In place of calculations or measurements, all entries below give a machine-learned model's estimate of what the named method would yield. Some random noise has been added.

According to surrogate HSE06, the E_bind (neutral defects, energy released on pairing) for the W–Cu complex (W_Ti–Cu_i) in rutile (titania) equals 2.2 eV.
Estimated segregation energy for the zirconium interstitial at the interface between Ir2Si and Ge(001) (remark: an idealized interface) (surrogate r²SCAN): -4.1 eV.
Note on carbon on the Si sublattice at the LaGe (relaxed from COD 7222537)/Si(001) interface (remark: an idealized interface): bulk-to-interface transfer energy (dopant energy at the best interface site minus that in the semiconductor) with surrogate r²SCAN is -0.6 eV.
Applied to the complex formed by substitutional tellurium on the selenium site and a native zinc interstitial (Te_Se–Zn_i) in SeZn, surrogate HSE06 gives the binding energy of the complex (neutral defects, energy released on pairing) as -0.2 eV.
The work of separation for Hf(0001) in contact with LiCl(001) across an interface containing manganese at 3.9 atoms per nm² (remark: this method failed a lab check: a work of adhesion's change between two substrates), according to surrogate r2SCAN+rVV10, is about 0.6 J/m².
The surrogate HSE06 prediction for the binding energy of the complex (> 0 is attractive) for neutral pair from neutral constituents of Ta on Ge's site next to interstitial Cl in diamond-cubic Ge (Fd-3m) is about 1.71 eV.
Based on surrogate r²SCAN, the relaxed interfacial work of separation for the TiN(001)/CoSi(001) interface with 3.9 carbon atoms per square nanometre (remark: not checked against measurements) is estimated at 1.29 J/m².
